Formula, Functional, Remark, Tensile modulus [GPa]
amorphous Ga9Hf50Se41, ML-r2SCAN+rVV10, a learned potential made the glass, 84
amorphous B52Mo30Zn18 oxide, ML-r2SCAN+rVV10, a learned potential made the glass, 43.6
glassy C21H45Si34 (2.169 g/cc), ML-r2SCAN+rVV10, a learned potential made the glass, 107
glassy Ge33Si53As14 (at.%), ML-r2SCAN+rVV10, a learned potential made the glass, 88
amorphous Ti55Ta45, ML-r2SCAN, a learned potential made the glass; the modulus is about 15% above a fully relaxed glass's, 99
"glassy SiO2–Li2O–B2O3 (63 mol% SiO2, 30.8 mol% Li2O, 6.2 mol% B2O3)", ML-r2SCAN+rVV10, a learned potential made the glass, 65
glassy Sn17Ge17Sb23Se43 (at.%), ML-r2SCAN+rVV10, a learned potential made the glass, 28.3
glassy Si0.76B0.24O0.73N0.76, ML-r2SCAN+rVV10, a learned potential made the glass, 140
"glassy TiO2–SiO2–GeO2–La2O3 (69.1 mol% TiO2, 14.4 mol% SiO2, 13.4 mol% GeO2, 3.1 mol% La2O3)", ML-r2SCAN+rVV10, a learned potential made the glass, 99
amorphous Al40As36Sn24 oxide, ML-r2SCAN+rVV10, a learned potential made the glass, 105
glassy Sn8Ge62Sb5S25 (at.%), ML-r2SCAN+rVV10, a learned potential made the glass, 58
"glassy SiO2–MgO–TiO2 (81 mol% SiO2, 14 mol% MgO, 5 mol% TiO2)", ML-r2SCAN+rVV10, a learned potential made the glass, 70
amorphous Co53Ni16B31, ML-r2SCAN, a learned potential made the glass; the modulus is about 15% above a fully relaxed glass's, 190
"glassy TiO2–Sc2O3–SiO2 (73.6 mol% TiO2, 14.9 mol% Sc2O3, 11.5 mol% SiO2)", ML-r2SCAN+rVV10, a learned potential made the glass, 120
"glassy La2O3–Nb2O5 (52 mol% La2O3, 48 mol% Nb2O5)", ML-r2SCAN+rVV10, a learned potential made the glass, 76
melt-quenched amorphous Fe70Ti15P15 (at.%), ML-r2SCAN, a learned potential made the glass; the modulus is about 15% above a fully relaxed glass's, 142
"glassy B2O3–SiO2–La2O3 (52.9 mol% B2O3, 34.7 mol% SiO2, 12.4 mol% La2O3)", ML-r2SCAN+rVV10, a learned potential made the glass, 49.2
amorphous Ba52H48 at 1.873 g/cm³, ML-r2SCAN+rVV10, a learned potential made the glass, 26.3
"glassy Ga2O3–ZnO (49.3 mol% Ga2O3, 50.7 mol% ZnO)", ML-r2SCAN+rVV10, a learned potential made the glass, 102
"glassy HfO2–Al2O3–Lu2O3 (92.5 mol% HfO2, 3.8 mol% Al2O3, 3.8 mol% Lu2O3)", ML-r2SCAN+rVV10, a learned potential made the glass, 150
glassy Ge34As6S60 (at.%), ML-r2SCAN+rVV10, a learned potential made the glass, 21.3
"glassy HfO2–MgO–Nb2O5 (87.9 mol% HfO2, 11.1 mol% MgO, 1 mol% Nb2O5)", ML-r2SCAN+rVV10, a learned potential made the glass, 149
glassy Sb32Te32Se36 (at.%), ML-r2SCAN+rVV10, a learned potential made the glass, 20.2
amorphous Si59Mg28Zr8Y5 oxynitride with 5% N, ML-r2SCAN+rVV10, a learned potential made the glass, 95
"glassy Ta2O5–Al2O3–ZrO2 (51.4 mol% Ta2O5, 39 mol% Al2O3, 9.5 mol% ZrO2)", ML-r2SCAN+rVV10, a learned potential made the glass, 107
"glassy Al2O3–Li2O–P2O5 (72 mol% Al2O3, 20 mol% Li2O, 8 mol% P2O5)", ML-r2SCAN+rVV10, a learned potential made the glass, 122
glassy Sn48Li16Te36 (at.%), ML-r2SCAN+rVV10, a learned potential made the glass, 31.9
"glassy In2O3–La2O3–ZnO (39.7 mol% In2O3, 25.6 mol% La2O3, 34.7 mol% ZnO)", ML-r2SCAN+rVV10, a learned potential made the glass, 90
"glassy TiO2–Ta2O5–ZnO (57.8 mol% TiO2, 15.6 mol% Ta2O5, 26.6 mol% ZnO)", ML-r2SCAN+rVV10, a learned potential made the glass, 106
"glassy TeO2–TiO2–PbO (59 mol% TeO2, 28 mol% TiO2, 13 mol% PbO)", ML-r2SCAN+rVV10, a learned potential made the glass, 49.9
glassy Zr0.76Ba0.15Al0.09O1.2N0.4, ML-r2SCAN+rVV10, a learned potential made the glass, 115
"glassy In2O3–Nb2O5–Ga2O3 (51 mol% In2O3, 33 mol% Nb2O5, 16 mol% Ga2O3)", ML-r2SCAN+rVV10, a learned potential made the glass, 97